The numbers that follow are not calculations or measurements: all are machine-learned estimates of what the specified method would give. Some random noise has been added.

ML-estimated HSE06 | the nearest-neighbour configuration of substitutional Se on the N site and vanadium occupying one Ga site in wurtzite GaN | pair stabilization energy (energy saved by combining two neutral defects into a neutral complex) | 0.04 eV
The ML-estimated HSE06 functional places the overall binding energy for the Sn3V complex in Si (Fd-3m) (remark: all defects neutral) at 2.3 eV.
Question: For Br occupying one O site with P substituting for O as its nearest neighbour in α-Al2O3, what is the defect binding energy (pair and separate parts all uncharged, positive means bound) in ML-estimated HSE06? Answer: about 4.7 eV.
Our ML-estimated HSE06 estimate of the capture energy (drop in energy on adding one neutral interstitial to the neutral cluster) for interstitial Sc attached to a dopant-vacancy complex of composition Bi2V in Si is 2.1 eV.
